Output of a DFT surrogate for real and hypothetical materials:

With ML-r2SCAN meta-GGA, we obtain for Ag6MgSr (#25) a hydrostatic bulk modulus of 62 GPa.